Values estimated by a neural network for materials that may not exist (not calculations).

[ML-r²SCAN+rVV10] Sc2H2BrCl3 (space group P3m1): hole mass = 1.6 m_e
[ML-r²SCAN+rVV10] Tl2HfI4Br2 (space group C2/m): hole mass = 0.9 m_e
[ML-r²SCAN+rVV10] NaSrTeF (space group P4/nmm): hole mass = 0.9 m_e
[ML-DFT-r2SCAN] LaCeCd2P2O2 (space group P4mm): hole mass = 15 m_e
[ML-r²SCAN+rVV10] Rb4Al2Hg2Te9 (space group R3): hole mass = 2.1 m_e
[ML-r²SCAN+rVV10] C2H3N5O2 (space group P212121): hole mass = 12 m_e
[ML-r²SCAN+rVV10] CuCdBeAlTe4 (space group I-4): hole mass = 0.6 m_e
[ML-r²SCAN+rVV10] BaB2Se4 (space group Cc): hole mass = 1.6 m_e
[ML-r²SCAN+rVV10] AlYSe3 (space group P3): hole mass = 1.1 m_e
[ML-DFT-r2SCAN] ordered Cs0.25Rb0.75HIF7 (space group P1): hole mass = 37 m_e
[ML-r²SCAN+U+rVV10] Ni(CO4)2 (space group P1): hole mass = 15 m_e
[ML-r²SCAN+rVV10] KMgH27C30N8 (space group Imm2): hole mass = 6 m_e
[ML-r²SCAN+U] ordered K0.75Rb0.25SbO2 (space group C2/m): hole mass = 2.5 m_e
[ML-HSE06 with spin-orbit coupling where it matters, averaged at 300 K, over all directions] Cs2ZnHfS4 (space group Fddd): mean hole mass in HSE06 = 1.9 mₑ
[ML-r²SCAN+rVV10] Rb4Ba2SnP4 (space group P21/c): hole mass = 2.7 m_e
[ML-r²SCAN+rVV10] BeGa2SnN4 (space group I-42m): hole mass = 0.9 m_e
[ML-r²SCAN+U+rVV10] GdSbCl6 (space group C2/c): hole mass = 2.6 m_e
[ML-DFT-r2SCAN] ScIn2AlO6 (space group R3): hole mass = 3 m_e
[ML-DFT-r2SCAN] Al2WO4(TeO3)2 (space group P-1): hole mass = 2.6 m_e
[ML-r²SCAN+rVV10] Ba3Ta2S8 (space group P-3m1): hole mass = 0.9 m_e
[ML-r²SCAN+rVV10] Ga(HF2)F2 (space group P21/c): hole mass = 8 m_e
[ML-r²SCAN+U] CaYNiF7 (space group Pmn2_1): hole mass = 27 m_e
[ML-r²SCAN+rVV10] Sr3AlSb3 (space group Cmce): hole mass = 0.6 m_e
[ML-r²SCAN+rVV10] C36H34N2 (space group P-1): hole mass = 8 m_e